ML estimates for known or invented materials.

crystal & space group & theory & predicted band gap [eV] \\
\hline
tetragonal Hf2RhGe2 & P4/mbm & ML-r2SCAN & 0.0 \\
orthorhombic Rb2CaBi2 & Cmcm & ML-r2SCAN+rVV10 & 0.3 \\
orthorhombic Ca4AlGe3 & Pmm2 & ML-r2SCAN & 0.0 \\
monoclinic Tl2PbZrS4 & C2/c & ML-r2SCAN+rVV10 & 1.1 \\